V3BiO9 (space group #15) by ML-r2SCAN meta-GGA (remark: without LO-TO splitting) => maximum zone-center phonon frequency (no LO-TO splitting) 1011 cm-1
InCd4NaF12 (space group #98) by ML-r2SCAN meta-GGA (remark: without LO-TO splitting) => maximum zone-center phonon frequency (no LO-TO splitting) 483 cm-1
Rh2S3 (space group #36) by ML-HSEsol (remark: without LO-TO splitting) => maximum zone-center phonon frequency (no LO-TO splitting) 456 cm-1
Sr2GeSe4 (space group #36) by ML-r2SCAN0 (remark: without LO-TO splitting) => maximum zone-center phonon frequency (no LO-TO splitting) 301 cm-1